Estimated by a model fitted to DFT

Compound	Case	Method	Binding energy (positive if they attract) (Y_Si(0) + Zr_Si(0) → Y_Si–Zr_Si(0)) [eV]
sinoite (Si2N2O)	Y_Si–Zr_Si	ML-predicted HSE	0.44